Task: estimate the ML-r²SCAN+U result for calcium gadolinium aluminum oxide (Ca2GdAlO5) (C2).
Answer: predicted band gap 4.27 eV